Surrogate-model predictions

Pt (001) in contact with C40-structured TaSi₂ (112̄1); ML-estimated r2SCAN+rVV10 (remark: this method has passed no lab check, and failed one on pairs that react); work of separation: 4.8 J/m²
AlB2-type YSi₂ (101̄0)/L12 VRh₃ (110); ML-estimated r2SCAN+rVV10; work of separation: 4.7 J/m²
trigonal Zr₅Te₆ (112̄0)/tetragonal Nb₄N₅ (001); ML-estimated r2SCAN+rVV10; work of separation: 1.8 J/m²
R-3m KPrS2(0001) on P-3m1 CaMg2Sb2(0001); ML-estimated r2SCAN+rVV10; work of separation: 0.3 J/m²
AlB2-type ThNi₂ (101̄0)/trigonal AgScSe₂ (101̄4); ML-estimated r2SCAN+rVV10 (remark: this method failed a lab check: work of separation); work of separation: 2.2 J/m²
bcc Li (110)/cubic ScAl₃ (111); ML-estimated r2SCAN+rVV10; work of separation: 1.5 J/m²
P6/mmm LaGa2(10-12) on P63/mcm Y5Si3(10-10); ML-estimated r2SCAN+rVV10; work of separation: 2.2 J/m²
R-3 NaBiO3(0001) on Fm-3m CaS(100); ML-estimated r2SCAN+rVV10; work of separation: 0.5 J/m²
cubic MgAu (110)/tetragonal WSi₂ (110); ML-estimated r2SCAN+rVV10; work of separation: 2.3 J/m²
Pnma GdAlO3(100) on F-43m BN(110); ML-estimated r2SCAN+rVV10; work of separation: 2 J/m²
Ni(001) on CdF2(110) (fluorite structure); ML-estimated r2SCAN+rVV10 (remark: this method failed a lab check: a work of adhesion's change between two substrates); work of separation: 1.4 J/m²
C2/m TaSb2(20-1) on C2/c Pd5B2(100); ML-estimated r2SCAN+rVV10; work of separation: 2.4 J/m²
orthorhombic Cu₃Ge (001)/α-MoGe₂ (100); ML-estimated r2SCAN+rVV10; work of separation: 2.4 J/m²
NaCl-type ThGe (100)/orthorhombic YF₃ (010); ML-estimated r2SCAN+rVV10 (remark: this method failed a lab check: work of separation); work of separation: 0.7 J/m²
C15 ZrW₂ (111)/rhombohedral PtTe (0001); ML-estimated r2SCAN+rVV10; work of separation: 2.7 J/m²
Fd-3m NdPt2(110) on Fm-3m RbBr(110); ML-estimated r2SCAN+rVV10 (remark: this method failed a lab check: work of separation); work of separation: 0.6 J/m²
P4/mmm NbIr(100) on Fm-3m Na2O(111); ML-estimated r2SCAN+rVV10 (remark: this method failed a lab check: work of separation); work of separation: 1.4 J/m²
R-3m Sb2Te3(0001) on F-43m SiC(110); ML-estimated r2SCAN+rVV10; work of separation: 0.7 J/m²
CsCl-type PrHg (110)/rock-salt MgO (100); ML-estimated r2SCAN+rVV10 (remark: this method failed a lab check: work of separation); work of separation: 0.6 J/m²
Ga (010) in contact with CrB-structured NbB (111); ML-estimated r2SCAN+rVV10 (remark: this method has passed no lab check, and failed one on pairs that react); work of separation: 2.9 J/m²
hexagonal PtSn (101̄0)/hexagonal Be (101̄1); ML-estimated r2SCAN+rVV10; work of separation: 2 J/m²
Cu (111) in contact with Y-ended aluminium diboride-structured YB₂ (112̄1); ML-estimated r2SCAN+rVV10 (remark: this method has passed no lab check, and failed one on pairs that react); work of separation: 2.2 J/m²
orthorhombic SrRuO₃ (010)/cubic ErSb (100); ML-estimated r2SCAN+rVV10; work of separation: 3 J/m²
P6/mmm ZrB2(10-11) on Fm-3m Ac(111); ML-estimated r2SCAN+rVV10; work of separation: 2.3 J/m²
Pnnm Zr2Se(010) on R-3m RbSmS2(0001); ML-estimated r2SCAN+rVV10 (remark: this method failed a lab check: work of separation); work of separation: 0.3 J/m²
cubic LuMg (111)/rhombohedral KErTe₂ (0001); ML-estimated r2SCAN+rVV10 (remark: this method failed a lab check: work of separation); work of separation: 0.7 J/m²
Pnma TlAgTe(100) on P-3m1 CaMg2Sb2(0001); ML-estimated r2SCAN+rVV10; work of separation: 0.7 J/m²
rock-salt LaBi (100)/B2 ErMg (100); ML-estimated r2SCAN+rVV10; work of separation: 1.5 J/m²
cubic YNiBi (110)/tetragonal CuInSe₂ (110); ML-estimated r2SCAN+rVV10; work of separation: 1.3 J/m²
rhombohedral Bi₃Se₄ (0001)/zinc-blende ZnTe (111)A; ML-estimated r2SCAN+rVV10 (remark: this method failed a lab check: work of separation); work of separation: 0.3 J/m²
hexagonal Ru (101̄1)/cubic HfB₁₂ (111); ML-estimated r2SCAN+rVV10; work of separation: 6 J/m²
orthorhombic SrNbO₃ (100)/tetragonal MnGa (001); ML-estimated r2SCAN+rVV10; work of separation: 2.4 J/m²